Predictions of a model fitted to DFT for materials that may not exist (not simulated directly)

ML-r2SCAN+rVV10 gives P-3m1 CaCd2As2(0001) on F-43m InP(111)B (remark: this method failed a lab check) an interfacial work of separation of 1.13 J/m2.
ML-r²SCAN gives HgBe7Te8 (#58) a static dielectric constant κ of 10.3.
ML-r²SCAN predicts that Ba3Sr2Cu3HgO9 (#44) has a static dielectric constant κ of 16.2.
ML-r²SCAN gives a-ScInOx (Sc:In = 72:28) (remark: a learned potential made the glass) a low-frequency dielectric constant of 19.1.
an ML model of a dielectric-dependent hybrid with spin–orbit coupling gives the AgTaO3/SrSnO3 heterojunction grown on BiAlO3(001) (remark: this method failed a lab check) a VBO (first layer − the second layer) of 1.48 eV.
ML-r2SCAN+rVV10 predicts that a-Te0.93Ge0.07 (remark: a learned potential made the glass) has a Young's modulus E of 19.0 GPa.
ML-r²SCAN gives the (001) facet of Ba7PtGa16Te16Se16 (#3) an E_surf of 0.36 J/m2.
ML-r²SCAN predicts that crystalline AlCd on amorphous Al2O3 (remark: a learned potential made the glass) has a work per unit area to separate the interface without relaxation of 1.34 J/m2.
ML-r2SCAN+rVV10 with HSE06 band edges gives RuAl(110) on LiGaO2(010) (β-NaFeO2 structure) an n-type Schottky barrier height of 1.39 eV.
ML-r²SCAN gives amorphous Sb27Se60Te9As4 (remark: a learned potential made the glass) a low-frequency dielectric constant of 25.8.
ML-r²SCAN gives TaNbCrMn (#99) an unscreened plasma frequency of 5.53 eV.
ML-r²SCAN predicts that the (100) surface of Cd2SnO4 (P4122) has an E_surf of 1.14 J/m2.
ML-r²SCAN gives a neutral Fe-site vacancy (V(Fe)) in FePt2Pd (#123) (Fe-rich) a defect formation energy of 1.57 eV.
ML-r2SCAN+rVV10 gives the (01-12) facet of Ag6IrBr12 (#148) an E_surf of 0.27 J/m2.
ML-r2SCAN with HSE06 band edges gives the ZnO(0001)/WB interface (remark: this method failed a lab check) an n-type Schottky barrier height of -0.25 eV.
ML-DD-RSH-CAM predicts that a F dopant on a Se site (F(Se)) in Ge4Se9 (#29) (remark: further charges may be stable) has a trap level E_t − E_v (0/+) of 1.45 eV.
ML-HSE06 gives CaCo2F6 (P-31m) an ion-clamped dielectric constant of 2.19.
ML-r2SCAN with HSE06's shift gives amorphous silicon calcium oxynitride (Si0.7Ca0.3O0.553N0.764) (remark: a learned potential made the glass; this method failed a lab check) a predicted band gap energy by the Tauc method of 4.89 eV.
ML-r2SCAN+rVV10 gives KRbAs2Se4 (#9) an electron effective mass of 0.88 mₑ.
an ML model of a dielectric-dependent hybrid with spin–orbit coupling predicts that the β-(In0.125Ga0.875)2O3/β-Al0.5In0.5GaO3 heterojunction grown on β-Al0.5Ga1.5O3(010) (remark: this method failed a lab check) has a CBO (second layer − the first layer) of 0.10 eV.
ML-HSE06 with spin–orbit coupling gives the MgZnO (Mg fraction 0.3125)/In0.1875Al0.4375Ga0.375N heterojunction grown on Al0.1875Ga0.8125N(0001) (remark: this method failed a lab check) a VBO (first layer − the second layer) of -0.09 eV.
ML-r2SCAN with HSE06's shift predicts that amorphous silicon calcium yttrium oxynitride (Si0.75Ca0.13Y0.12O1.061N0.499) (remark: a learned potential made the glass; this method failed a lab check) has a predicted band gap energy by the Tauc method of 5.16 eV.
ML-r2SCAN+rVV10 predicts that Mg3ZnO4 (#2) (temperature: 300) has a r2SCAN-BTE orientationally averaged lattice thermal conductivity at 300 K in the isotopically pure limit of 15.5 W/m-K.
ML-r²SCAN gives TiAl2B6 (#191) a formation energy from the elements of -0.35 eV/atom.
ML-r²SCAN gives Nb in Ni at 500 K a free energy of solute segregation to grain boundaries of -0.62 eV.
ML-r2SCAN+rVV10 with HSE06 band edges gives P21/c Ag2SiS3(001) on I4/mmm K2HgO2(101) a VBO (film − the substrate) of 0.07 eV.
ML-r2SCAN with HSE06 band edges gives a Rh dopant on an As site (Rh(As)) in Ba3AsN (#221) (in the growth that favours it most) (remark: further charges may be stable) an energy of defect formation with the Fermi level at the gap centre of 1.75 eV.
ML-r²SCAN predicts that V3Ni2Ti3 (#160) has a shear elastic modulus of 72 GPa.
ML-r²SCAN gives Pu(CO3)2 (P21/c) a valence-band hole effective mass of 6.1 mₑ.
ML-r²SCAN predicts that CaCu12 (#139) has a bulk modulus K of 127 GPa.
ML-r²SCAN predicts that Ru on β-Ga2O3(100) has a γ_int of 3.07 J/m2.
ML-r2SCAN+rVV10 gives amorphous silicon gallium oxynitride (Si0.57Ga0.43O0.749N0.691) (remark: a learned potential made the glass) a formation energy per atom (E_form) of -1.67 eV/atom.